Surrogate-model predictions

Ni<sub>3</sub>Sn<sub>4</sub>(001)/monoclinic ZrO<sub>2</sub>(111) | ML-r2SCAN+rVV10 (remark: this method failed a lab check: work of separation) | work of separation: 0.8 J/m²
LuRh<sub>2</sub>(111)/Cu<sub>3</sub>Al(100) | ML-r2SCAN+rVV10 | work of separation: 3.9 J/m²
Zr<sub>3</sub>Al<sub>3</sub>C<sub>5</sub>(0001)/NiBr<sub>2</sub>(0001) | ML-r2SCAN+rVV10 (remark: this method failed a lab check: work of separation) | work of separation: 0.6 J/m²
Ti<sub>6</sub>Ge<sub>5</sub>(010)/YScO<sub>3</sub>(100) | ML-r2SCAN+rVV10 (remark: this method failed a lab check: work of separation) | work of separation: 1.8 J/m²
Cu<sub>2</sub>GeTe<sub>3</sub>(010)/Mo<sub>2</sub>N(001) | ML-r2SCAN+rVV10 | work of separation: 1.8 J/m²
CuGaO<sub>2</sub>(11-20)/SrCaSn(001) | ML-r2SCAN+rVV10 | work of separation: 1.4 J/m²
CrB(010)/LiAlSi(100) | ML-r2SCAN+rVV10 (remark: this method failed a lab check: work of separation) | work of separation: 4.5 J/m²
LuPd(111)/β-Co(100) | ML-r2SCAN+rVV10 | work of separation: 3 J/m²
Nb<sub>3</sub>Pt(111)/PdCoO<sub>2</sub>(01-15) | ML-r2SCAN+rVV10 | work of separation: 4.4 J/m²
Ba(110) in contact with Mo<sub>2</sub>N(101) | ML-r2SCAN+rVV10 (remark: this method has passed no lab check, and failed one on pairs that react) | work of separation: 2.4 J/m²
P-6m2 LiPd(0001) on P63/mmc Sr(10-11) | ML-r2SCAN+rVV10 | work of separation: 2.4 J/m²
hexagonal NbN(10-10)/SiC(100) [F-43m] | ML-r2SCAN+rVV10 (remark: this method failed a lab check: work of separation) | work of separation: 2.5 J/m²
Pd<sub>3</sub>Te<sub>2</sub>(110)/HfRu(111) | ML-r2SCAN+rVV10 | work of separation: 3.5 J/m²
P212121 BaGeO3(001) on P42/m La2Pd2O5(110) | ML-r2SCAN+rVV10 | work of separation: 1.1 J/m²
Al(111)/Pd(100) | ML-r2SCAN+rVV10 | work of separation: 4.7 J/m²
Sr<sub>3</sub>SnO(100)/PdGa(100) | ML-r2SCAN+rVV10 | work of separation: 2 J/m²
β-Co(100)/NbTe<sub>2</sub>(20-1) | ML-r2SCAN+rVV10 | work of separation: 1.5 J/m²
R-3m Bi3Se4(0001) on P63mc ZnS(10-10) | ML-r2SCAN+rVV10 (remark: this method failed a lab check: work of separation) | work of separation: 0.2 J/m²
BiCuS<sub>2</sub>(001)/Sr<sub>2</sub>In<sub>2</sub>O<sub>5</sub>(100) | ML-r2SCAN+rVV10 | work of separation: 1 J/m²
As<sub>2</sub>Te<sub>3</sub>(001)/SrZn<sub>2</sub>P<sub>2</sub>(0001) | ML-r2SCAN+rVV10 | work of separation: 0.5 J/m²
Cu<sub>2</sub>MgSiSe<sub>4</sub>(010)/BiI<sub>3</sub>(0001) | ML-r2SCAN+rVV10 | work of separation: 0.2 J/m²
NbPd<sub>3</sub>(001)/cubic PbTiO<sub>3</sub>(100) | ML-r2SCAN+rVV10 (remark: this method failed a lab check: work of separation) | work of separation: 2.8 J/m²
cubic GeTe(110)/NdScO<sub>3</sub>(001) | ML-r2SCAN+rVV10 | work of separation: 1 J/m²
Ti<sub>3</sub>InN(100)/Ag<sub>2</sub>SiS<sub>3</sub>(001) | ML-r2SCAN+rVV10 (remark: this method failed a lab check: work of separation) | work of separation: 1.8 J/m²
R-3c Ni3C(10-14) on P6422 TaSi2(10-10) | ML-r2SCAN+rVV10 | work of separation: 5.1 J/m²
hexagonal Co(10-11)/Co<sub>2</sub>Si(001) | ML-r2SCAN+rVV10 | work of separation: 4.2 J/m²
Ho<sub>2</sub>O<sub>2</sub>Se(01-11)/SrMg<sub>2</sub>N<sub>2</sub>(0001) | ML-r2SCAN+rVV10 | work of separation: 0.9 J/m²
P4132 Ta3Al2C(110) on Fm-3m ZrO2(110) | ML-r2SCAN+rVV10 (remark: this method failed a lab check: work of separation) | work of separation: 2.4 J/m²
WB(001)/NaI(110) | ML-r2SCAN+rVV10 (remark: this method failed a lab check: work of separation) | work of separation: 0.6 J/m²
Ni<sub>3</sub>Sn<sub>4</sub>(100)/AgBr(100) | ML-r2SCAN+rVV10 (remark: this method failed a lab check: work of separation) | work of separation: 1.5 J/m²
ZrNi<sub>3</sub>(10-10)/AgTcO<sub>4</sub>(101) | ML-r2SCAN+rVV10 (remark: this method failed a lab check: work of separation) | work of separation: 2.7 J/m²
rhombohedral InSe(0001) deposited on LaCrO₃(110) | ML-r2SCAN+rVV10 | work of separation: 0.4 J/m²